Surrogate-model predictions for materials that may not exist (not simulated directly).

Al2CrAg4Sn (I4/m) by ML-r2SCAN meta-GGA => interband ε2 (1.25 eV) 36.0